Machine-learning estimates for known or invented materials

[ML-DFT (r2SCAN)] copper zirconium silicide Cu₂ZrSi (No. 63): estimated E_g = 0.00 eV
[ML-r²SCAN+rVV10] lanthanum platinum bismuth antimonide LaPtBiSb (No. 63): estimated E_g = 0.00 eV
[ML-r²SCAN+rVV10] C₁₅H₁₈Ag₂O₂W (No. 2): estimated E_g = 2.58 eV
[ML-DFT (r2SCAN)] Rb2Sr3P4Ir2O18 (Cm): estimated E_g = 0.97 eV